Machine-learning estimates for known or invented materials (not calculations).

When the molybdenum(110)/Pb-terminated tetragonal perovskite-type lead titanate (100) interface is calculated with ML-r2SCAN+rVV10 with HSE06 band edges, the electron barrier height is 0.69 eV.